A fitted model's guesses

According to ML-HSE06, F vacancy in RhInF4 (space group C2/c) (remark: further charges may be stable) has a (0/+) CTL above the VBM of 0.64 eV.
According to ML-r2SCAN+rVV10 with HSE06 band edges, monolayer SnS2 on Au(111) (remark: this method failed a lab check) has an n-SBH of 0.17 eV.
At the ML-r2SCAN with HSE06 band edges level, a uranium vacancy defect (v_U) in potassium uranium oxide (K4UO5) (space group Ccc2, orthorhombic) (defect formation energy minimized over growth conditions) (remark: further charges may be stable) shows a formation energy for E_F in the middle of the band gap of 5.36 eV.
According to ML-r2SCAN+D3, amorphous Ga0.62Si0.19Se0.19 (remark: a learned potential made the glass) has an energy of formation (E_form) of -0.33 eV/atom.
At the ML-r2SCAN level, KBiAs2O7 (space group P-1) shows a static ε_r of 13.9.
According to ML-r2SCAN, a neutral nitrogen vacancy defect (v_N) in NPd (space group Pmma, orthorhombic) (N-rich conditions) has a defect formation energy of 0.36 eV.
At the ML-HSE06 on a learned potential's paths level, migration of the lead interstitial in tantalum niobium lead oxide (Ta4Nb8Pb15O45) (space group P-42_1c, tetragonal) (ion charge: 2, path: the easiest) shows a diffusion energy barrier of 0.55 eV.
According to ML-r2SCAN, Mg2HgSe3 (space group P42/mmc) (temperature: 300) has an average lattice thermal conductivity κ_L at room temperature without isotope scattering (Boltzmann transport equation, r2SCAN) of 2.12 W/mK.
At the ML-r2SCAN level, a neutral cadmium vacancy defect (Va_Cd) in Tl2Mg12Cd4GaVSe18 (space group Pm, monoclinic) (Cd-rich conditions) shows a defect formation energy of 0.68 eV.
At the ML-HSE06 level, amorphous Y40Si36Al24 oxide (remark: a learned potential made the glass) shows a predicted band gap E_g including band-tail states of 5.60 eV.
According to ML-r2SCAN with hybrid band edges, an a-Y0.7La0.3O1.5 gate dielectric on GaN (remark: a learned potential made the glass; this method failed a lab check) has a conduction-edge offset (Y0.7La0.3O1.5 relative to GaN) of 1.52 eV.
According to ML-PBE0, calcium-site sodium (Na_Ca) in fluorite CaF2 (remark: further charges may be stable) has a (−/0) CTL above the VBM of 2.19 eV.